This document contains no calculations or measurements, only machine-learned estimates of what each named method would give. Some random noise has been added.

This section concerns Si (Fd-3m) with an interstitial Co atom sitting right next to Br substituting for Si, whose binding energy (drop in energy from two distant neutral defects to one neutral pair) in ML-predicted HSE06 is 1.61 eV.
ML-predicted r2SCAN | an interface between La and Si(110) containing P occupying one Si site (remark: an idealized interface) | interfacial segregation energy (energy at the preferred interface site, taking the semiconductor interior as zero) | -1.49 eV
The entry for one Bi atom in place of a host Cd atom immediately neighbouring the Cl-on-Te substitution in zinc-blende CdTe records the ML-predicted HSE06 pair binding energy (neutral charge states, negative if unbound) as about 0.5 eV.
ML-predicted HSE06 | the Si monovacancy next to an interstitial vanadium atom in SiGe (F-43m) | neutral-state binding energy | about 2.85 eV
If you need the work of adhesion (energy per area to part the interface into relaxed surfaces, leaving the impurity where the energy is lower) for NiAl(110) bonded to rock salt-type ZrC(001) with 1/4 ML of Cl in between (remark: this method has passed no lab check, and failed one on pairs that react), ML-predicted r2SCAN+rVV10 gives 0.4 J/m2.
ML-predicted r2SCAN puts the segregation energy (best interface site versus semiconductor bulk, negative values favour pile-up) for an extra Cu atom between lattice sites in the interfacial region of GdSi2/Si(001) (remark: an idealized interface) at -1.3 eV.
According to ML-predicted r2SCAN+rVV10, the relaxed work of separation for Co2Si-type Ni2Si(100) covered first with N at an areal density of 9.0 nm^-2 and then with Mo(110) (remark: this method has passed no lab check, and failed one on pairs that react) equals 2.5 J/m2.
Applied to the 1NN complex of an interstitial Co atom with Se occupying one Te site in CdTe (F-43m), ML-predicted HSE06 gives the pair dissociation energy (energy needed to split the neutral pair into isolated neutral defects) as 0.7 eV.
For B substituting for Si at the buried interface of Yb-covered Si(111) (remark: an idealized interface), ML-predicted r2SCAN gives the interface segregation energy as -0.2 eV.
